According to an ML model of a dielectric-dependent hybrid with spin–orbit coupling, the junction between La$_{x}$Bi$_{1-x}$ScO$_{3}$ (x = 0.5) and SrZrO$_{3}$, strained to PbSnO$_{3}$ (001) (remark: this method failed a lab check) has a conduction band offset (SrZrO$_{3}$ relative to La$_{0.5}$Bi$_{0.5}$ScO$_{3}$) of 0.9 eV.

According to an ML model of a dielectric-dependent hybrid with spin–orbit coupling, the junction between β-(Al$_{x}$Ga$_{1-x}$)$_{2}$O$_{3}$ (x = 0.75) and β-Ga$_{2}$O$_{3}$, strained to β-In$_{0.25}$Ga$_{1.75}$O$_{3}$ (001) (remark: this method failed a lab check) has a conduction band offset (β-Ga$_{2}$O$_{3}$ relative to β-Al$_{1.5}$Ga$_{0.5}$O$_{3}$) of -1.2 eV.